Estimated by a model fitted to DFT

Task: estimate the estimated r2SCAN+rVV10 result for cubic CaF2(111) on top of orthorhombic BeO2H2(001).
Answer: work of separation 0.38 J m-2

Q: What does estimated r2SCAN+rVV10 give for Sr(111) on ZnO(10−10) (wurtzite structure) (remark: this method failed a lab check: a work of adhesion's change between two substrates)?
A: The work of separation is 1.54 J m-2.